Crystal & Functional & Remark & Work of separation [J m⁻²] \\
\hline
cubic Gd$_2$O$_3$(110) on cubic C(110) & ML-r2SCAN+rVV10 & this method failed a lab check & 1.41 \\
cubic ZrMo$_2$(111) on orthorhombic BaCeO$_3$(010) & ML-r2SCAN+rVV10 & this method failed a lab check & 2.55 \\
fcc Au(100) on orthorhombic Zr$_3$N$_4$(100) & ML-r2SCAN+rVV10 & this method failed a lab check & 1.56 \\
Pm-3m TiTc(111) on Pm-3m ThRh3(111) & ML-r2SCAN+rVV10 & this method failed a lab check & 4.45 \\
body-centered tetragonal In(110) on cubic K$_2$Pt(110) & ML-r2SCAN+rVV10 & this method failed a lab check & 1.11 \\
c-BN(110) on scheelite-type HfGeO$_4$(001) & ML-r2SCAN+rVV10 & this method failed a lab check & 1.24 \\
body-centered tetragonal In(110) on rhombohedral BaTiO$_3$(11$\bar{2}$0) & ML-r2SCAN+rVV10 & this method failed a lab check & 0.69 \\
Fm-3m SrO(100) on F-43m CdSe(110) & ML-r2SCAN+rVV10 & this method failed a lab check & 0.49 \\
trigonal CuScS$_2$(11$\bar{2}$0) on mullite-type Bi$_2$Al$_4$O$_9$(100) & ML-r2SCAN+rVV10 & this method failed a lab check & 0.75 \\
palmierite-type Ba$_3$V$_2$O$_8$(01$\bar{1}$2) on hexagonal InN(11$\bar{2}$0) & ML-r2SCAN+rVV10 & this method failed a lab check & 0.99 \\
B2 HoMg(100) on orthorhombic Bi$_2$SiO$_5$(100) & ML-r2SCAN+rVV10 & this method failed a lab check & 4.65 \\
tetragonal Mo$_5$Si$_3$(110) on cubic RbHgF$_3$(110) & ML-r2SCAN+rVV10 & this method failed a lab check & 2.55 \\
cubic BP(110) on tetragonal CuGaS$_2$(110) & ML-r2SCAN+rVV10 & this method failed a lab check & 1.26 \\
F-43m InSb(110) on P43212 Y2Ge2O7(100) & ML-r2SCAN+rVV10 & this method failed a lab check & 0.81 \\
cubic AlAs(110) on cubic C(110) & ML-r2SCAN+rVV10 & this method failed a lab check & 2.61 \\
trigonal BiPO$_4$(0001) on rhombohedral MgAl$_2$Se$_4$(0001) & ML-r2SCAN+rVV10 & this method failed a lab check & 0.22 \\